Estimates for ideal, clean interfaces

crystal & method & remark & work of separation [J/m²] \\
\hline
AlB2(0001)/Na3As(10-10) stack & ML-estimated r²SCAN+rVV10 & this method failed a lab check: work of separation & 0.8 \\
Al(100)/LaOF(001) stack & ML-estimated r²SCAN+rVV10 & this method failed a lab check: work of separation & 0.9 \\
SrNbO3(100)/BaCl2(100) stack & ML-estimated r²SCAN+rVV10 & this method failed a lab check: work of separation & 0.5 \\
KBrO3(11-20)/tetragonal HfO2(101) stack & ML-estimated r²SCAN+rVV10 & - & 0.6 \\
HfB12(100)/TiW(100) [bcc (100)] stack & ML-estimated r²SCAN+rVV10 & - & 5.8 \\
hexagonal MoS2(0001)/ZnGeN2(010) stack & ML-estimated r²SCAN+rVV10 & - & 0.4 \\
LaInO3(100)/Li2S(110) stack & ML-estimated r²SCAN+rVV10 & - & 1.2 \\
WB(001)/CuNbO3(110) stack & ML-estimated r²SCAN+rVV10 & this method failed a lab check: work of separation & 1.5 \\
hexagonal Co(0001)/HfSiS(001) stack & ML-estimated r²SCAN+rVV10 & - & 1.7 \\
Fm-3m Ca(100) on P42/mnm RuO2(101) & ML-estimated r²SCAN+rVV10 & - & 3.8 \\
RbSmO2(10-14)/BiFeO3(11-20) stack & ML-estimated r²SCAN+rVV10 & - & 1.3 \\
CoAl(110)–corundum-type In2O3(0001) interface & ML-estimated r²SCAN+rVV10 & this method failed a lab check: a work of adhesion's change between two substrates & 1.8 \\
AgGaS2(103)/Mg2GeO4(111) stack & ML-estimated r²SCAN+rVV10 & - & 1.6 \\
Cu(001)–α-cristobalite-type SiO2(111) interface & ML-estimated r²SCAN+rVV10 & this method failed a lab check: a work of adhesion's change between two substrates & 0.8 \\
Ni3Si(110)/β-MoTe2(001) stack & ML-estimated r²SCAN+rVV10 & - & 1.8 \\
P63/mmc Re(0001) on P42/mnm SnO2(101) & ML-estimated r²SCAN+rVV10 & this method failed a lab check: work of separation & 3.2 \\
P213 CoSi(100) on I4/mcm CuAl2(211) & ML-estimated r²SCAN+rVV10 & - & 3 \\
Cu6Sn5(110)/Ta2Ni(110) stack & ML-estimated r²SCAN+rVV10 & - & 4.1 \\
SiSe2(110)/LiF(100) stack & ML-estimated r²SCAN+rVV10 & - & 0.2 \\
As2Te3(100)/GdGaO3(100) stack & ML-estimated r²SCAN+rVV10 & - & 0.3 \\
Pnma SrNbO3(010) on R-3m Bi(0001) & ML-estimated r²SCAN+rVV10 & - & 0.9 \\
Cd(0001)–Sr-terminated SrHfO3(010) interface & ML-estimated r²SCAN+rVV10 & this method failed a lab check: a work of adhesion's change between two substrates & 0.7 \\
V2AlC(0001)/HfSiS(001) stack & ML-estimated r²SCAN+rVV10 & - & 2.9 \\
CrB4(101)/TmMg(100) stack & ML-estimated r²SCAN+rVV10 & - & 4 \\